Surrogate-model predictions

With ML-r2SCAN+rVV10, we obtain for Pm-3m LaCd(111) on C2/c Ta2O5(100) (remark: this method failed a lab check: work of separation) an ideal work of separation of 1.73 J/m^2.
Calculations on rhombohedral CaPtF₆(011̄2) deposited on orthorhombic Li₂PdO₂(011) with ML-r2SCAN+rVV10 yield an ideal work of separation of 0.81 J/m^2.
With ML-r2SCAN+rVV10, we obtain for the Ni(111)–TaSi₂(0001) interface (remark: this method has passed no lab check, and failed one on pairs that react) an ideal work of separation of 4.71 J/m^2.
Calculations on Fd-3m ScNi2(110) on Pm-3m TiRe(100) with ML-r2SCAN+rVV10 yield an ideal work of separation of 4.97 J/m^2.
With ML-r2SCAN+rVV10, we obtain for cubic Ir(110) deposited on cubic LaN(100) (remark: this method failed a lab check: work of separation) an ideal work of separation of 2.84 J/m^2.
Calculations on tetragonal HfH₂(112) deposited on rhombohedral MoB₂(101̄1) with ML-r2SCAN+rVV10 yield an ideal work of separation of 2.91 J/m^2.
Calculations on cubic CoSi₂(110) deposited on orthorhombic Ni₂Ge(100) with ML-r2SCAN+rVV10 yield an ideal work of separation of 2.96 J/m^2.
With ML-r2SCAN+rVV10, we obtain for tetragonal MnGa(001) deposited on trigonal PtSe₂(0001) an ideal work of separation of 1.93 J/m^2.
With ML-r2SCAN+rVV10, we obtain for TiSi₂(021) [Cmcm] deposited on L12 VRh₃(110) an ideal work of separation of 4.97 J/m^2.
With ML-r2SCAN+rVV10, we obtain for cubic Sc₃InN(110) deposited on hexagonal WS₂(0001) (remark: this method failed a lab check: work of separation) an ideal work of separation of 1.22 J/m^2.
Calculations on tetragonal WB(001) deposited on rutile CoF₂(100) with ML-r2SCAN+rVV10 (remark: this method failed a lab check: work of separation) yield an ideal work of separation of 1.34 J/m^2.
With ML-r2SCAN+rVV10, we obtain for trigonal MgI₂(0001) deposited on rhombohedral AlF₃(0001) an ideal work of separation of 0.17 J/m^2.
Calculations on I4/m Nb5Te4(110) on P-3m1 Ge2Sb2Te5(0001) with ML-r2SCAN+rVV10 (remark: this method failed a lab check: work of separation) yield an ideal work of separation of 0.31 J/m^2.
Calculations on orthorhombic SrSn(010) deposited on hexagonal Ru₇B₃(101̄0) with ML-r2SCAN+rVV10 yield an ideal work of separation of 2.37 J/m^2.
Calculations on orthorhombic IrSi(101) deposited on hexagonal TaSi₂(0001) with ML-r2SCAN+rVV10 yield an ideal work of separation of 3.42 J/m^2.
Calculations on α-W(100) deposited on B2 TiTc(111) with ML-r2SCAN+rVV10 yield an ideal work of separation of 6.35 J/m^2.